ML estimates for real and hypothetical materials (not first-principles results).

| Crystal | Symmetry | System | Theory | Remark | Result |
|---|---|---|---|---|---|
| Co (0001)–ML GaTe interface | - | - | ML-r2SCAN+rVV10 | - | ideal work of separation (unrelaxed) 0.98 J/m² |
| Os (0001) coating on B2O3 (01−11) | - | - | ML-r2SCAN+rVV10 | this method failed a lab check | work of separation 0.54 J/m² |
| amorphous In12Ge12Se62Te14 | - | - | ML-r2SCAN+rVV10 | a learned potential made the glass | Young's modulus E 19.3 GPa |
| RbYS2 (0001)/BeTe (111)B interface, lattice match 3 | - | - | ML-r2SCAN+rVV10 | this method failed a lab check | work of separation 0.40 J/m² |
| Ag (silver) | Fm-3m, no. 225 | P in dilute solid solution | ML-r²SCAN | - | dissolution energy from the elemental solute 0.77 eV |
| Ca2FeP2Ir | Cmmm | - | ML-r2SCAN, quasi-harmonic to first order | - | direction-averaged linear expansion coefficient α_L(300 K) computed with the r2SCAN functional 11.7 ppm/°C |
| strontium hafnium tin selenide SrHfSnSe4 | Pnma, no. 62 | - | ML-r2SCAN+rVV10 | - | G 24.0 GPa |
| InTeI in bilayer form | - | - | ML-r2SCAN+rVV10 | this method failed a lab check | work of separation 0.197 J/m² |
| Nd2OS2 | P21/c, no. 14 | point defect V_S | ML-r2SCAN with HSE06 band edges | further charges may be stable; 4f levels left out | transition level ε(1+/0) measured from the VBM 2.77 eV |
| interface between largely disordered Cd3Ca and a-Al2O3 | - | - | ML-r²SCAN | a learned potential made the glass | work of separation W_sep without relaxation 1.95 J/m² |
| silver phosphide Ag5P | Cmmm, no. 65 | - | ML-r²SCAN | - | plasma energy ħω_p 5.57 eV |
| CsPbBSe3 | P63/mmc | - | ML-r2SCAN+rVV10 | - | hole effective mass 0.77 m_e |
| R-3 CrI3(0001) on R-3m Bi2Te2Se(0001) | - | - | ML-r2SCAN+rVV10 with HSE06 band edges | - | valence-band offset (CrI3 minus Bi2Te2Se) -0.68 eV |
| InGaAs (In fraction 0.9375)/InAsP (P fraction 0.9375) on In0.875Al0.125As(001) | - | - | ML-HSE06 + spin-orbit coupling | this method failed a lab check | valence-band offset (In0.9375Ga0.0625As minus InAs0.0625P0.9375) 0.30 eV |
| AuGeAs | C2 | Te on As's site, in the growth that favours it most | ML-r2SCAN with HSE06 band edges | further charges may be stable | formation energy with the Fermi level at midgap 0.45 eV |
| magnesium nickel oxide MgNi2O4 | I41/a, no. 88 | - | ML-r2SCAN+U | - | m_e* 1.45 m_e |